Output of a DFT surrogate for materials that may not exist (not calculations).

Within ML-r²SCAN shifted to the HSE06 gap, Y2Sn2S7 (Imm2, no. 44) is found to have a birefringence at a wavelength of 589 nm of 0.119.
C4H11IO6P2 (P-1, no. 2) was studied in ML-r²SCAN+rVV10 shifted to the HSE06 gap, where its birefringence at a wavelength of 589 nm equals 0.100.
Within ML-r²SCAN shifted to the HSE06 gap, Tl2Ga2As4PbO13 (P-1) is found to have a birefringence at a wavelength of 589 nm of 0.042.
Si9H10N2OSe (P21, no. 4) was studied in ML-r²SCAN+rVV10 shifted to the HSE06 gap, where its birefringence at a wavelength of 589 nm equals 0.145.
Within ML-r²SCAN+U shifted to the HSE06 gap, NdCoB5O10 (P21/c, no. 14) is found to have a birefringence at a wavelength of 589 nm of 0.037.
Cu2NiO4 (I41/a, no. 88) was studied in ML-r²SCAN+U shifted to the HSE06 gap, where its birefringence at a wavelength of 589 nm equals 0.85.
NaInThTe3 (Cmcm) was studied in ML-r²SCAN+rVV10 shifted to the HSE06 gap, where its birefringence at a wavelength of 589 nm equals 0.62.
Within ML-r²SCAN+U shifted to the HSE06 gap, SrGa2SnO6 (R3, no. 146) is found to have a birefringence at a wavelength of 589 nm of 0.039.